Formula	Space group	System	Theory	Remark	Result
tetragonal V2ThCdO8	I-4m2, no. 119	-	ML-r2SCAN	-	shear modulus 38.3 GPa
rhombohedral BiEr2	R-3m, no. 166	-	ML-HSE06	4f levels left out	estimated band gap 0.00 eV
ScIr on Ge(110)	-	-	ML-r2SCAN with HSE06 band edges	this method failed a lab check	electron barrier 0.39 eV
I4/mcm Fe2B(101) on R-3m MgAl2Se4(0001)	-	-	ML-r2SCAN+rVV10	this method failed a lab check	work of separation 0.60 J/m²
cubic CuBr(110)/fcc Cu(100) interface, lattice match 4	-	-	ML-r2SCAN+rVV10	this method failed a lab check	work of separation 1.19 J/m²
cubic PtSi4In	F-43m, no. 216	-	ML-r2SCAN	-	resistivity at 300 K 32.8 μΩ cm
tetragonal ZnCdMgAs2	P42/nmc, no. 137	(112)-oriented surface	an ML model of the study of adsorption in HSE06 (starting from r2SCAN+rVV10's structures)	-	adsorption energy of S by HSE06 -0.31 eV
Sc21Ti6Nb3N26	P4mm	-	ML-r2SCAN	-	plasma frequency 3.51 eV
orthorhombic Hf2Ca3O7	Cmc21, no. 36	V(O) center, optimal growth conditions for forming the defect	ML-r2SCAN with HSE06 band edges	further charges may be stable	formation energy with Fermi level in mid gap -0.86 eV
B2 TbMg(110)/trigonal BaZnO2(10-12) interface, lattice match 2	-	-	ML-r2SCAN+rVV10	this method failed a lab check	work of separation 2.52 J/m²
interface of AlGaP (Al content 81.25%) with Ge, strained to ZnS0.4375Se0.5625 (001)	-	-	ML-HSE06+SOC	this method failed a lab check	hole barrier from the first layer into the second -1.67 eV
Y2C on 6H-SiC(000-1)	-	-	ML-r2SCAN	-	interface energy 0.98 J/m²
monoclinic Cs2Ba3S7	C2/c, no. 15	-	ML-r2SCAN+rVV10	-	bulk modulus 29.6 GPa
Ta3Mn2	I4/mmm	(001) surface	ML-RPBE	-	adsorption energy of H by RPBE -0.65 eV
rhombohedral BiLaCaTe	R3m, no. 160	-	ML-r2SCAN+rVV10	-	electron effective mass 0.36 m_e
Al3Sc(111) on Ta3N5(110) (pseudobrookite structure)	-	-	ML-r2SCAN+rVV10	this method failed a lab check	work of separation 1.66 J/m²
orthorhombic ZrLu2O5	Pnma, no. 62	(101)-oriented surface	an ML model of the study of adsorption in HSE06 (starting from r2SCAN's structures)	-	adsorption energy of OH by HSE06 1.28 eV
tetragonal BPO4(100)/monoclinic SrBi2O4(100) heterojunction	-	-	ML-r2SCAN+rVV10 with HSE06 band edges	-	valence offset (film less substrate) -5.83 eV
film of Cd(0001) on NiGe(210)	-	-	ML-r2SCAN+rVV10	this method failed a lab check	work of separation 1.46 J/m²
monoclinic Bi2NiCoZr4	Pm, no. 6	-	ML-r2SCAN	-	estimated band gap 0.00 eV
cubic HgPbRb2Cl6	Fm-3m, no. 225	-	ML-r2SCAN+U+rVV10	-	electron effective mass 0.33 m_e
Ba2HfRuO6	Fm-3m	-	ML-r2SCAN	-	shear modulus 97 GPa
cubic calcium (Ca)	Im-3m, no. 229	isolated Mn solute atom	ML-r2SCAN	-	heat of solution from its element 0.73 eV
monoclinic Fe7BeAs32	Cm, no. 8	at a temperature of 300 K	ML-r2SCAN	-	isotopically pure lattice thermal conductivity 12.5 W/(m K)
trigonal Sc2YN3	P-3m1, no. 164	Y(i) center	ML-HSE06	further charges may be stable	transition level above valence band (+1/0) 0.94 eV
monoclinic Li6NIBr2	C2/m, no. 12	-	ML-r2SCANh	-	static dielectric constant 8.3
orthorhombic Rh2ZrSrO6	Cmmm, no. 65	Sr vacancy hopping, path: the easiest	ML-r2SCAN on a learned potential's paths	-	migration barrier 2.35 eV
orthorhombic W2Ga4Al3Mn3Er3	Imma, no. 74	(001)-oriented surface	an ML model of the study of adsorption in HSE06 (starting from r2SCAN's structures)	-	adsorption energy of OH by HSE06 -1.86 eV
orthorhombic purple plague (AuAl2)	Fddd, no. 70	-	ML-r2SCAN	-	bulk modulus 118 GPa
cubic CuI(110)/cubic Ge(110) heterojunction	-	-	ML-r2SCAN+rVV10 with HSE06 band edges	-	valence offset (film less substrate) -0.93 eV
Cu2MgSnSe4	I-4	interstitial H	ML-HSE06	further charges may be stable	transition level above valence band (+1/0) 0.94 eV
rhombohedral GaSiO2	R-3m, no. 166	(01-111)-oriented surface	ML-RPBE	-	adsorption energy of Cl by RPBE -1.04 eV